Note: every value here is a machine-learned estimate of the named method's result; none was calculated or measured. Some random noise has been added.

The ML-estimated r2SCAN number for the dopant segregation energy (positive if the dopant prefers the semiconductor interior to every interface site) of interstitial Co where W meets Si(110) (remark: an idealized interface) is about -2.0 eV.
For an interface between Rh2Si and Si(111) containing one Mo atom in an interstitial position (remark: an idealized interface), we find the ML-estimated r2SCAN segregation energy per atom (most stable interface position minus a position inside the semiconductor) to be -2.05 eV.
ML-estimated r2SCAN predicts the best-site segregation energy (interface minus semiconductor interior) for interstitial Pt at the buried interface of Sr-covered Si(111) (remark: an idealized interface) to be -2.9 eV.
The entry for the C49-TiSi2 (C49)/SiGe(110) heterointerface hosting interstitial Fe (remark: an idealized interface) records the ML-estimated r2SCAN energy of segregation (dopant at the optimal interface site minus dopant in the semiconductor) as -3.2 eV.
The ML-estimated r2SCAN data give the segregation energy (dopant energy at the best interface site minus that inside the semiconductor) for a single Hf interstitial at the plane of contact between Au (fcc) and Ge(001) (remark: an idealized interface) as -3.6 eV.
ML-estimated r2SCAN segregation energy (dopant energy at the best interface site minus that inside the semiconductor) for substitutional Mg on the Si site at an interface site in the ScIn3/Si(001) stack (remark: an idealized interface): -3.28 eV.
The ML-estimated r2SCAN number for the interface segregation energy of the Li interstitial at the interface of Si(001) with an overlayer of amorphous Hf2La2O7 (remark: an idealized interface; a learned potential made the glass) is -2.16 eV.
Using ML-estimated r2SCAN, we find that the dopant segregation energy (positive if the dopant prefers the semiconductor interior to every interface site) for a substitutional P atom sitting between the Re film and the SiGe(001) surface (remark: an idealized interface) is -1.5 eV.
We consider the Sr5Si3 (relaxed from COD 8101453)/SiGe(001) interface with a single Ni interstitial (remark: an idealized interface), for which the ML-estimated r2SCAN best-site segregation energy is -1.13 eV.
Note on VCoSi (relaxed from COD 8102916) on SiGe(110) with B at an interstitial site at the interface (remark: an idealized interface): segregation energy (final minus initial energy as the dopant leaves the semiconductor interior for the best interface site) with ML-estimated r2SCAN is -3.70 eV.
Modelling a single Te atom replacing Ge at the interface that Ge(001) forms with CaGe (CrB type) (remark: an idealized interface) with ML-estimated r2SCAN, one finds that the minimum segregation energy (interface minus semiconductor interior, at the most favourable site) is -2.9 eV.
Property: interface segregation energy; system: interstitial C at the SiGe(001) face beneath a layer of amorphous La0.6Sc0.4O1.5 (remark: an idealized interface; a learned potential made the glass); ML-estimated r2SCAN value: -2.62 eV.
The entry for the Ti2In5/Si(001) interface with the Zn_i defect (remark: an idealized interface) records the ML-estimated r2SCAN segregation energy (energy change on moving the dopant from inside the semiconductor to its most stable interface site) as -2.32 eV.
Turning to As at a site normally held by Si at the interface that Si(110) forms with ScRh3 (relaxed from COD 2310176) (remark: an idealized interface), the ML-estimated r2SCAN solute segregation energy (energy with the dopant at its preferred interface site less that with it in the semiconductor) amounts to about -0.8 eV.
The entry for the Sn-on-Si substitution at the Be5Au/Si(110) interface (remark: an idealized interface) records the ML-estimated r2SCAN bulk-to-interface segregation energy as -0.2 eV.
